Learned estimates of DFT results for known or invented materials:

| Compound | Symmetry | Method | Optical reflectivity R at 550 nm [%] |
|---|---|---|---|
| germanium diphosphide | Cmmm | ML-r2SCAN | 43.0 |
| Ba2Ag2Au3 | C2/m | ML-r2SCAN | 51.6 |
| CdSiB | P-6m2 | ML-r2SCAN | 57.4 |
| Pd3Sb4 | C2/m | ML-r2SCAN+rVV10 | 65.6 |
| La2CoScC | P4/mmm | ML-r2SCAN | 52.4 |
| LaSc2GeAsPd10 | P1 | ML-r2SCAN | 51.4 |
| ZrPt2Sn3 | Pn-3m | ML-r2SCAN+rVV10 | 53.6 |
| IrTa2O6 | P42/mnm | ML-r2SCAN | 21.1 |